Estimated by a model fitted to DFT

At the surrogate r²SCAN+rVV10 level, Fm-3m Cu(100) on Fm-3m CeO2(111) (remark: this method failed a lab check: work of separation) shows a work of separation of 1.39 J m-2. At the surrogate r²SCAN+rVV10 level, Nb (100)/ScPd3 (110) shows a work of separation of 4.11 J m-2.